Every entry in this file is a machine-learned estimate of what the listed functional would return, not a calculated or measured result. Some random noise has been added.

The interfacial segregation energy (energy at the preferred interface site, taking the semiconductor interior as zero) that ML-estimated DFT-r2SCAN assigns to a single zinc interstitial at the interface of Si(001) with an overlayer of Ta (remark: an idealized interface) is -2.1 eV.
ML-estimated DFT-r2SCAN energy of segregation (dopant at the optimal interface site minus dopant in the semiconductor) for an extra copper atom between lattice sites placed at the WSi2-on-SiGe(001) interface (remark: an idealized interface): -1.8 eV.
For one carbon atom in an interstitial position at the junction of AuGa2 and SiGe(001) (remark: an idealized interface), the ML-estimated DFT-r2SCAN interfacial segregation energy is about -1.35 eV.
The ML-estimated DFT-r2SCAN functional places the interface segregation energy (referenced to the dopant inside the semiconductor, negative if the best interface site attracts it) for substitutional phosphorus at the interface of Si(110) with an overlayer of YCu5 (relaxed from COD 2106139) (remark: an idealized interface) at about -1.64 eV.
